Surrogate-model predictions

NbAs2(001) (C2/m) on a K2Te(110) (Fm-3m) substrate
functional: ML-predicted r²SCAN+rVV10
remark: this method failed a lab check: work of separation
ideal work of separation (W_sep): 0.8 J m-2

Mo3Te4(10-11) (R-3) on a CaPtO3(001) (Cmcm) substrate
functional: ML-predicted r²SCAN+rVV10
remark: this method failed a lab check: work of separation
ideal work of separation (W_sep): 1 J m-2

V3Ge(110) (Pm-3n) on a Pt(110) (Fm-3m) substrate
functional: ML-predicted r²SCAN+rVV10
ideal work of separation (W_sep): 7 J m-2

ZrGe2(010) (Cmcm) on a Zr2Se(100) (Pnnm) substrate
functional: ML-predicted r²SCAN+rVV10
ideal work of separation (W_sep): 2.4 J m-2

PaAs2(001) (P4/nmm) on a PtGe(001) (Pnma) substrate
functional: ML-predicted r²SCAN+rVV10
ideal work of separation (W_sep): 1.5 J m-2

NdPt2(100) (Fd-3m) on a Cu3NbS4(100) (P-43m) substrate
functional: ML-predicted r²SCAN+rVV10
remark: this method failed a lab check: work of separation
ideal work of separation (W_sep): 1.8 J m-2

Pm-3m AuZn(110) on I4/mmm MoSi2(001)
functional: ML-predicted r²SCAN+rVV10
ideal work of separation (W_sep): 2.2 J m-2

NiSi3P4(100) (I-42m) on a HfO2(100) (Pca21) substrate
functional: ML-predicted r²SCAN+rVV10
ideal work of separation (W_sep): 0.7 J m-2